Ag3Sc2CaCl2 in P63/mmc / ML-DFT-r2SCAN / magnetic moment 0.00 Bohr magnetons per atom
Rh3Al5 in Pmm2 / ML-DFT-r2SCAN / magnetic moment 0.00 Bohr magnetons per atom